Estimates for ideal, clean interfaces

Cu2CdGeSe4 (001) covered by Ni3S2 (10-11) was studied in ML-predicted r2SCAN+rVV10 (remark: this method failed a lab check: work of separation), where its work of separation equals 0.98 J/m².
Cu2CdSiS4 (010) covered by TaIrTe4 (001) was studied in ML-predicted r2SCAN+rVV10 (remark: this method failed a lab check: work of separation), where its work of separation equals 0.4 J/m².
InAs (110) covered by IrO2 (100) was studied in ML-predicted r2SCAN+rVV10 (remark: this method failed a lab check: work of separation), where its work of separation equals 1.92 J/m².
Cs2PtC2 (11-20) covered by ZrN (100) was studied in ML-predicted r2SCAN+rVV10 (remark: this method failed a lab check: work of separation), where its work of separation equals 1 J/m².